{"compound": "Y2ZnSe4", "space_group": "Fd-3m", "system": "paired Y-on-Zn and Zn-on-Y antisites, charge: 0", "method": "ML-r²SCAN+rVV10", "E_f (close antisite pair) [eV]": 1.52}
{"compound": "Zr6Rh7Ni16", "space_group": "Fm-3m", "system": "Ni and Rh on each other's sites, charge: 0", "method": "ML-DFT-r2SCAN", "E_f (close antisite pair) [eV]": -0.11}
{"compound": "Sb2PSe2", "space_group": "C2/m", "system": "paired P-on-Sb and Sb-on-P antisites, charge: 0", "method": "ML-r²SCAN+rVV10", "E_f (close antisite pair) [eV]": 0.56}
{"compound": "Ca2YIn3O8", "space_group": "C2", "system": "paired In-on-Ca and Ca-on-In antisites, charge: 0", "method": "ML-DFT-r2SCAN", "E_f (close antisite pair) [eV]": 0.41}